Ba$_2$AlAsO$_6$ (Fm$\bar{3}$m) by ML-r²SCAN => below-bandgap Fresnel reflectance 0.121